Estimated by a model fitted to DFT

{"compound": "2H-MoS2", "space_group": "P63/mmc", "system": "S monovacancy paired with the Na_i defect at nearest-neighbour distance", "method": "estimated HSE06", "binding energy for E_F pinned at the conduction band's bottom [eV]": 1.25}
{"compound": "monoclinic HfO2", "system": "C on the O sublattice next to interstitial K", "method": "ML-HSE06", "binding energy for C_O(+1) + K_i(+1) → C_O–K_i(+2) [eV]": 0.11}
{"compound": "β-gallium oxide", "system": "interstitial vanadium paired with an Y atom occupying a Ga lattice site", "method": "ML-predicted hybrid DFT (HSE06)", "pair binding energy ((Y_Ga–vanadiumᵢ)⁺³ formed from Y_Ga⁰ + vanadiumᵢ⁺³, positive if bound) [eV]": 0.03}
{"compound": "alpha-SnO", "space_group": "P4/nmm", "system": "1NN complex of substitutional Mg on the Sn site with Nb on the Sn sublattice", "method": "ML-predicted HSE06", "binding energy of the pair in charge state +1 [eV]": 0.09}
{"compound": "tetragonal SrTiO3", "system": "N atom occupying an O site paired with a N atom at an interstitial site", "method": "ML-predicted HSE06", "binding energy of the pair in charge state +8 [eV]": 0.11}
{"compound": "wurtzite GaN", "space_group": "P63mc", "system": "complex of a Li interstitial and an extra, interstitial Na atom", "method": "ML-predicted HSE06", "binding energy in the neutral charge state [eV]": -0.29}
{"compound": "zinc-blende SiC", "system": "nitrogen at a carbon site next to scandium on the carbon site", "method": "estimated HSE06", "binding energy of the complex formed via N_C(+1) + Sc_C(-1) → N_C–Sc_C(0) [eV]": 0.87}
{"compound": "orthorhombic Si2N2O", "system": "interstitial H paired with the Hf_Si substitutional defect at nearest-neighbour distance", "method": "ML-HSE06", "binding energy at E_F = the valence band's top [eV]": 0.48}
{"compound": "wurtzite AlN", "space_group": "P63mc", "system": "first-neighbour pair formed by substitutional Na on the Al site and Li at an interstitial site", "method": "ML-HSE06", "binding energy (positive if they attract) (Na_Al(0) + Li_i(+1) → Na_Al–Li_i(+1)) [eV]": 0.73}
{"compound": "corundum (Al2O3)", "system": "Cr interstitial in the first coordination shell of substitutional Li on the Al site", "method": "surrogate HSE06", "association energy for Li_Al(0) + Cr_i(+3) → Li_Al–Cr_i(+3) [eV]": 1.79}
{"compound": "diamond-cubic Ge", "space_group": "Fd-3m", "system": "Sn_Ge-Te_Ge complex", "method": "surrogate HSE06", "association energy for Sn_Ge(0) + Te_Ge(+2) → Sn_Ge–Te_Ge(+2) [eV]": 0.06}
{"compound": "diamond cubic Si", "system": "tellurium substituting for silicon beside silver substituting for silicon", "method": "ML-predicted HSE06", "binding energy of the pair in charge state +2 [eV]": 0.98}